{"compound": "Ca3Ge3Ir", "space_group": "C2/m, No. 12", "system": "(20-1) surface plane", "method": "an ML model of the study of adsorption in HSE06 (starting from r2SCAN's structures)", "adsorption energy of O by HSE06 [eV]": -0.75}
{"compound": "Al3In3SSe2Te3", "space_group": "R3m, No. 160", "system": "(01-18) surface plane", "method": "an ML model of the study of adsorption in HSE06 (starting from r2SCAN's structures)", "adsorption energy of S by HSE06 [eV]": -0.36}